# Output of a DFT surrogate for materials that may not exist (not first-principles results)

crystal, space group, case, functional, remark, result
TaCuSn2 intermetallic, P4/nmm, -, ML-DFT-r2SCAN, -, estimated electronic band gap 0.00 eV
Li2AgVSe4 (lithium silver vanadium selenide), P-42m, -, ML-r²SCAN+rVV10, -, effective mass of holes 1.16 m₀
hexagonal Tl(10-11)/trigonal MgBr2(0001), -, -, ML-r²SCAN+rVV10 with HSE06 band edges, this method failed a lab check, barrier height Φ_Bn 1.02 eV
Y2FeO6 (yttrium iron oxide), P21/c, (0 0 1) face, ML-DFT-r2SCAN, -, E_vac − E_VBM 6.53 eV
niobium, P63/mmc, dilute Mn impurity, ML-DFT-r2SCAN, -, solution enthalpy referenced to the pure solute element 0.15 eV
potassium arsenite, Pbcm, at T = 300 K, ML-DFT-r2SCAN, -, isotope-pure lattice thermal conductivity (LTC) 2.27 W m-1 K-1
Mn3Si3O10, C2/c, -, ML-DFT-HSE06, -, electronic dielectric constant 3.26
bismuth oxide, Pccn, point defect C_Bi, ML-DFT-HSE06, further charges may be stable, (0/−1) acceptor level above the valence band 2.29 eV
(0 0 1) MnBO2 surface, P21/m, -, ML-DFT-r2SCAN, -, specific surface energy 0.37 J m-2
TiGe2 on AlGaN2(10-10), -, -, ML-DFT-r2SCAN, -, interfacial energy γ 0.99 J m-2
Cu6ZnO8 (copper zinc oxide), Fm-3m, (1 1 1) face, an ML model of the study of adsorption in HSE06+D4 (starting from r²SCAN's structures), -, CO adsorption energy (HSE06+D4) -0.90 eV
B31Te3Ga66 glass, -, -, an ML model of a learned potential, -, mass density 4.44 g cm⁻³
Fe31Si (iron silicide), Pmmm, (0 0 1) face, ML-DFT-r2SCAN, -, work function 4.40 eV
junction between AlGaSb (Al fraction 0.9375) and In0.375Ga0.625As0.5625Sb0.4375 on GaSb(110), -, -, ML-HSE06 + SOC, this method failed a lab check, valence band offset of Al0.9375Ga0.0625Sb with respect to In0.375Ga0.625As0.5625Sb0.4375 -0.13 eV
Y7Ni2S2, Imm2, -, ML-DFT-r2SCAN, -, compression modulus 67 GPa
CoAu4Al4 intermetallic, Cmmm, -, ML-DFT-r2SCAN, -, G-modulus 41.3 GPa